Estimates, from a fitted model

For each compound: ML-estimated band gap energy [eV]; ML-estimated coefficient of linear thermal expansion [10⁻⁶/K]; ML-estimated melting temperature T_m [K]; ML-estimated tensile modulus [GPa]
Cd0.9Zn0.1Te0.95Se0.05 1.53 5.6 1268 40.3
O8 Te2 Zr1 3.45 4.9 1508 200
B0.75Fe0.25F3 4.83 19.7 495 38.5
Br1 Te1 1.40 31.6 477 21.0
Sr2Ni0.85Mg0.15SO6 4.16 13.1 1634 114
Cd0.6Ni0.4O 2.04 13.1 1589 142
Ca3F3BiS2.82Se0.18 1.78 18.0 1359 78
Cs2AgBiI1.49Br4.51 2.17 25.6 809 22.3
S3 Sb1 1.87 18.7 683 31.1
Ba4 Ce1 Ni1 O11 Ru2 0.81 11.6 1760 134
Ga0.91Hg0.05Sb0.95Te0.09 0.64 7.1 877 72
Ni1.8Mn1.2TeO6 (R-3) 2.20 9.3 1641 178
Al3 B50 N8 2.34 6.2 2160 419
Bi1 Dy1 Ge1 O5 3.49 7.4 1571 124
Ba4Ge3S7.65Se1.35Cl2 2.69 14.8 1233 41.5
B10 La4 O23 Sr1 Zn1 6.11 10.2 1501 130
Al0.3Ga0.7As0.22P0.78 2.23 5.2 1653 126
Cs2 Se2 Zn1 3.50 26.2 1066 22.0
Cu1.62Ag0.38ZnSnSe4 (I-4) 0.97 9.1 1097 63
MnBaSb 0.33 17.0 1464 54
Ga0.815Cu0.88Ge0.17Se0.1S1.9 2.12 8.9 1319 91
F3 K3 O4 Sn1 4.22 32.4 907 44.6
Ar0.6Tl0.4 2.14 35.6 436 17.2
Cl4 S2 Sb3 Zn1 2.20 21.2 631 28.2
In11 Nb3 O24 3.46 9.2 1902 184
Dy0.85YHo0.15S3 2.26 10.9 1792 90
S6 Sb2 Se3 Ta2 Zn1 1.22 11.6 1145 54
Fe2 Gd1 O6 Sc1 1.92 9.6 1948 217
Rb3Na(CrO4)2 (P-3m1) 2.96 30.7 1066 39.0
lead tetraiodide 1.64 35.3 518 14.6
ZnSe0.93S0.07 2.65 8.1 1695 76
TaAgS2O7 3.62 13.4 963 71